Estimated by a model fitted to DFT

Formula & Symmetry & Case & Method & Result \\
\hline
zinc-blende indium phosphide & F$\bar{4}$3m & P–F defect pair ($\mathrm{P_{In}}$–$\mathrm{F_{i}}$) & surrogate hybrid DFT (HSE06) & binding energy E$_{b}$ for ($\mathrm{P_{In}}$-$\mathrm{F_{i}}$) (q = -1) formed from $\mathrm{P_{In}}$ (q = 0) + $\mathrm{F_{i}}$ (q = -1) (isolated defects minus complex) 0.51 eV \\
bixbyite indium oxide & - & Fe–Ni defect pair ($\mathrm{Fe_{In}}$–$\mathrm{Ni_{i}}$) & ML-hybrid DFT (HSE06) & binding energy E$_{b}$ for ($\mathrm{Fe_{In}}$-$\mathrm{Ni_{i}}$) (q = +1) formed from $\mathrm{Fe_{In}}$ (q = 0) + $\mathrm{Ni_{i}}$ (q = +1) (isolated defects minus complex) 1.01 eV \\